Surrogate-model predictions

- CuAl2(110) deposited on Ta2AlC(0001): ML-estimated r2SCAN+rVV10 work per unit area to separate the interface into two free surfaces 4.12 J/m2
- trigonal GeO2(10-11) deposited on Mg3Nb6O11(10-10): ML-estimated r2SCAN+rVV10 work per unit area to separate the interface into two free surfaces 2.54 J/m2